Estimated by a model fitted to DFT

Compound; Method; Interface separation energy [J m⁻²]
R-3m Sb2Te3(0001) on P42/nmc HfO2(100); ML-predicted r²SCAN+rVV10; 0.47
film of orthorhombic Sr₃P₄(010) on cubic K₂Se(110); ML-predicted r²SCAN+rVV10; 0.68